Estimated by a model fitted to DFT

Pm-3m PrMg(100)/Fm-3m Al(100) interface by ML-r2SCAN+rVV10 → work of separation 2.3 J/m²
Fm-3m Cu(100)/I4/mcm Co2B(101) interface by ML-r2SCAN+rVV10 → work of separation 3.7 J/m²